None of the values below was calculated or measured; each is a machine-learned estimate of what the named method would yield. Some random noise has been added.

The ML-HSE06 value of the neutral-pair binding energy (positive when the pair is more stable than its separate neutral parts) for SiGe containing an extra Ru atom between lattice sites and an extra Zr atom between lattice sites as nearest neighbours is 1.0 eV.
When a complex of a single Te atom replacing Se and an added Au atom on top of the layer at nearest-neighbour separation in monolayer MoSe2 is treated with ML-HSE06, the pair binding energy (neutral charge states, negative if unbound) is 0.5 eV.
Within ML-r2SCAN, the relaxed work of separation (impurity left on the energetically preferred surface) for a layer of NiAl(110) on a substrate of rhenium diboride-type ReB2(10-10) with B at a coverage of 0.56 ML sandwiched between them (remark: not checked against measurements) comes to about 3.2 J/m².
We consider Pd(001) on corundum-type Al2O3(11-20) with Zr at a coverage of 0.78 ML where the two meet (remark: this method failed a lab check: a work of adhesion's change between two substrates), for which the ML-r2SCAN+rVV10 relaxed work of separation (impurity left on the energetically preferred surface) is 2.6 J/m2.
